Task: estimate the ML-r2SCAN result for La2Zr2TaMoIr4 in I-4m2.
Answer: transverse sound velocity 2.0 km s⁻¹